Q: What does ML-r²SCAN+rVV10 give for C12H12Br2CdMo2O2 (No. 2)?
A: The estimated smallest valence-to-conduction band separation at the same k-point is 2.27 eV.

Task: estimate the ML-HSE06 hybrid DFT result for Mg3Li2Ge2 (No. 10).
Answer: estimated smallest valence-to-conduction band separation at the same k-point 0.60 eV

Q: What does ML-r²SCAN+rVV10 give for KLiPuAuI8 (P-31m)?
A: The estimated smallest valence-to-conduction band separation at the same k-point is 0.47 eV.

Q: What does ML-HSE06 hybrid DFT give for Cu4H25C3N24O18 (No. 2)?
A: The estimated smallest valence-to-conduction band separation at the same k-point is 3.32 eV.

Task: estimate the ML-r2SCAN meta-GGA result for Ba3ScSe6 (C2/m).
Answer: estimated smallest valence-to-conduction band separation at the same k-point 0.63 eV

Task: estimate the ML-r²SCAN+U result for BeZnCu4N4O4 (I41/amd).
Answer: estimated smallest valence-to-conduction band separation at the same k-point 0.73 eV

Q: What does ML-HSE06 hybrid DFT give for LaSrRbCl6 (No. 163)?
A: The estimated smallest valence-to-conduction band separation at the same k-point is 6.75 eV.

Q: What does ML-HSE06 hybrid DFT give for Lu2C3N6 (No. 167)?
A: The estimated smallest valence-to-conduction band separation at the same k-point is 5.34 eV.

Q: What does ML-r²SCAN+rVV10 give for GeOHF (No. 2)?
A: The estimated smallest valence-to-conduction band separation at the same k-point is 4.35 eV.

Q: What does ML-r²SCAN+rVV10 give for Hf6H16CaN14O10 (No. 2)?
A: The estimated smallest valence-to-conduction band separation at the same k-point is 3.45 eV.

Task: estimate the ML-HSE06 hybrid DFT result for Ba3AsC (No. 62).
Answer: estimated smallest valence-to-conduction band separation at the same k-point 0.95 eV

Q: What does ML-HSE06 hybrid DFT give for VCa2SrCl8 (No. 160)?
A: The estimated smallest valence-to-conduction band separation at the same k-point is 4.51 eV.

Q: What does ML-r²SCAN+U give for Na3Fe(NbO4)2 (C2/c)?
A: The estimated smallest valence-to-conduction band separation at the same k-point is 2.80 eV.

Task: estimate the ML-r2SCAN meta-GGA result for Sm2ZrS5 (Pm-3m) (remark: 4f levels left out).
Answer: estimated smallest valence-to-conduction band separation at the same k-point 0.93 eV

Task: estimate the ML-HSE06 hybrid DFT result for ScHBr2 (No. 71).
Answer: estimated smallest valence-to-conduction band separation at the same k-point 3.57 eV

Q: What does ML-HSE06 hybrid DFT give for AlCuCa2O3Se (No. 129)?
A: The estimated smallest valence-to-conduction band separation at the same k-point is 2.84 eV.

Task: estimate the ML-HSE06 hybrid DFT result for GaLaCaB2O7 (No. 35).
Answer: estimated smallest valence-to-conduction band separation at the same k-point 6.25 eV

Q: What does ML-r2SCAN meta-GGA give for Ca2NpO5 (C2/c)?
A: The estimated smallest valence-to-conduction band separation at the same k-point is 2.12 eV.

Task: estimate the ML-HSE06 hybrid DFT result for NiMn5(PO4)4 (P-3m1).
Answer: estimated smallest valence-to-conduction band separation at the same k-point 4.30 eV

Task: estimate the ML-HSE06 hybrid DFT result for CdLaKBr6 (No. 78).
Answer: estimated smallest valence-to-conduction band separation at the same k-point 4.64 eV

Task: estimate the ML-HSE06 hybrid DFT result for BaLaGd3Si3O13 (P63).
Answer: estimated smallest valence-to-conduction band separation at the same k-point 6.40 eV

Q: What does ML-HSE06 hybrid DFT give for Mn3CdCl8 (No. 166)?
A: The estimated smallest valence-to-conduction band separation at the same k-point is 4.70 eV.

Task: estimate the ML-r²SCAN+rVV10 result for PaLiCl5 (No. 15).
Answer: estimated smallest valence-to-conduction band separation at the same k-point 1.14 eV

Q: What does ML-HSE06 hybrid DFT give for Rb2GeBr4 (Pnma)?
A: The estimated smallest valence-to-conduction band separation at the same k-point is 4.09 eV.